Properties predicted by machine learning.

Na₃Cd₂OsO₆ (C2/m)
functional: ML-r²SCAN
formation energy per atom: -1.47 eV atom⁻¹